Estimates, from a fitted model

For each compound: ML-estimated bandgap [eV]; ML-estimated heat of formation [eV/atom]
NaCdAu3C6N6 (P312), 3.6, 0.27
ZnEuSiSe₄, 2.4, -1.21
AgAsBa₄P₂S₁₁, 2.5, -1.29
Ir₆Ba₄S₁₉, 1.2, -0.90
Cs₂PtBr₃.₄₇Cl₂.₅₃, 1.9, -1.33
RhAgFe₂O₅, 1.4, -1.27
In₂Ir₄CeGe₄, 0.23, -0.59
Be₁₇Sr₁₂O₂₉, 6.4, -3.13
AgPS2, 2.5, -0.26
NaAs₀.₉₂Ce₀.₀₈Se₂, 1.6, -0.68
TlBF6 (P41212), 5.1, -2.47
Bi2Te2.46Se0.54, 0.23, -0.19
Al₀.₈₅Ga₀.₁₅As, 2.2, -0.57
Fe0.07Mg0.93Sb2O4, 2.5, -1.91
Mg₂Cs₃SbO₆, 4.4, -2.22
Lu₂SrSe₄, 2.3, -2.13